Machine-learning estimates for possibly hypothetical materials (not calculations):

Y4Si2O7Se3 (I41/amd) by ML-r²SCAN + spin-orbit coupling → r²SCAN energy gap with spin-orbit interaction 2.60 eV
GeBrCl2 (P41) by ML-r²SCAN + spin-orbit coupling → r²SCAN energy gap with spin-orbit interaction 3.65 eV
C16H39NaO6Ta3 (R3) by ML-r²SCAN + spin-orbit coupling → r²SCAN energy gap with spin-orbit interaction 2.23 eV
Lu5NaTe8 (I-4) by ML-r²SCAN + spin-orbit coupling → r²SCAN energy gap with spin-orbit interaction 1.12 eV
TlBaSBr (R-3m) by ML-r²SCAN + spin-orbit coupling → r²SCAN energy gap with spin-orbit interaction 2.52 eV
KTlLiF4 (I4mm) by ML-r²SCAN + spin-orbit coupling → r²SCAN energy gap with spin-orbit interaction 2.72 eV
KSrF3 (Pm-3m) by ML-r²SCAN + spin-orbit coupling → r²SCAN energy gap with spin-orbit interaction 6.48 eV
CsRbSnBrCl5 (Imm2) by ML-r²SCAN + spin-orbit coupling → r²SCAN energy gap with spin-orbit interaction 2.66 eV
alpha-Zr2N2S by ML-r²SCAN + spin-orbit coupling → r²SCAN energy gap with spin-orbit interaction 0.88 eV
Y5AgTe8 (I-4) by ML-r²SCAN + spin-orbit coupling → r²SCAN energy gap with spin-orbit interaction 1.00 eV
C16H12N2Se4PbW (P-1) by ML-r²SCAN + spin-orbit coupling → r²SCAN energy gap with spin-orbit interaction 1.08 eV
LaH3 (P-3c1) by ML-r²SCAN + spin-orbit coupling → r²SCAN energy gap with spin-orbit interaction 0.84 eV
RaMgAl2H10 (Pna21) by ML-r²SCAN + spin-orbit coupling → r²SCAN energy gap with spin-orbit interaction 4.04 eV
BaAlClF11 (P3) by ML-r²SCAN + spin-orbit coupling → r²SCAN energy gap with spin-orbit interaction 1.56 eV
K3Bi2ScTe6 (C2/m) by ML-r²SCAN + spin-orbit coupling → r²SCAN energy gap with spin-orbit interaction 1.18 eV
CsGaAsH (P1) by ML-r²SCAN + spin-orbit coupling → r²SCAN energy gap with spin-orbit interaction 1.80 eV